Estimated by a model fitted to DFT

| formula | functional | remark | W_sep [J m⁻²] |
|---|---|---|---|
| film of Co2FeAl(110) (Fm-3m) on Cu2GeSe3(010) (Cc) | ML-predicted r2SCAN+rVV10 | this method failed a lab check: work of separation | 2.13 |
| Zn(0001)/BaO(110) (rock salt type) stack | ML-predicted r2SCAN+rVV10 | this method failed a lab check: a work of adhesion's change between two substrates | 1.1 |
| film of NiSb(10-10) (P6_3/mmc) on Ta2AlC(0001) (P6_3/mmc) | ML-predicted r2SCAN+rVV10 | - | 3.14 |
| R-3c Al2O3(01-12) on I222 Ag2BaSnS4(001) | ML-predicted r2SCAN+rVV10 | - | 0.71 |
| P4/mmm TiAl(110) on Cmcm ScGe2(010) | ML-predicted r2SCAN+rVV10 | - | 3.78 |
| film of HfZrO4(001) (P2_1) [ferroelectric hafnia (100)] on CsCuO(100) (Cmcm) | ML-predicted r2SCAN+rVV10 | - | 1.11 |
| film of Rh2P(111) (Fm-3m) on KErS2(0001) (R-3m) | ML-predicted r2SCAN+rVV10 | this method failed a lab check: work of separation | 0.51 |
| Pm-3m LaSn3(100) on Pm-3n Nb3Pt(100) | ML-predicted r2SCAN+rVV10 | - | 2.99 |
| Ca(001)/CaO(110) (rock salt type) stack | ML-predicted r2SCAN+rVV10 | this method failed a lab check: a work of adhesion's change between two substrates | 1.36 |
| film of TiO2(100) (P4_2/mnm) on CaBr2(100) (Pnnm) | ML-predicted r2SCAN+rVV10 | - | 0.57 |
| film of SrMg(110) (Pm-3m) on Ga2O3(100) (C2/m) | ML-predicted r2SCAN+rVV10 | this method failed a lab check: work of separation | 1.21 |
| film of W(111) (Im-3m) on HfTe5(010) (Cmcm) | ML-predicted r2SCAN+rVV10 | - | 1.88 |
| I4/mcm TiSb2(110) on P63/mmc BaNiO3(10-10) | ML-predicted r2SCAN+rVV10 | this method failed a lab check: work of separation | 1.15 |
| R-3c LaCuO3(10-14) on P42/mnm RuO2(100) | ML-predicted r2SCAN+rVV10 | - | 2.4 |
| film of W(100) (Pm-3n) on ScRh3(100) (Pm-3m) | ML-predicted r2SCAN+rVV10 | - | 5.83 |
| film of HfN(100) (Fm-3m) on InF3(11-20) (R-3c) | ML-predicted r2SCAN+rVV10 | this method failed a lab check: work of separation | 2.91 |
| film of RbGeI3(110) (Pm-3m) on ZnCr2O4(110) (Fd-3m) | ML-predicted r2SCAN+rVV10 | - | 0.67 |
| film of Ta2Se(001) (P4/nmm) on SiO2(01-11) (P3_221) | ML-predicted r2SCAN+rVV10 | this method failed a lab check: work of separation | 0.55 |
| film of PdTe2(0001) (P-3m1) on MgCu2(111) (Fd-3m) | ML-predicted r2SCAN+rVV10 | - | 1.71 |
| film of Ta3Al2C(100) (P4_132) on TaB2(10-12) (P6/mmm) | ML-predicted r2SCAN+rVV10 | - | 4.36 |
| film of YSi2(101) (I4_1/amd) on RbLuS2(10-11) (R-3m) | ML-predicted r2SCAN+rVV10 | this method failed a lab check: work of separation | 0.79 |
| film of V2AlC(0001) (P6_3/mmc) on Ti3O(10-11) (P-31c) | ML-predicted r2SCAN+rVV10 | - | 4.1 |
| film of YSi2(001) (I4_1/amd) on AgScO2(0001) (R-3m) | ML-predicted r2SCAN+rVV10 | this method failed a lab check: work of separation | 1.99 |
| film of MgGeP2(100) (I-42d) on CaSnF6(01-12) (R-3) | ML-predicted r2SCAN+rVV10 | - | 0.75 |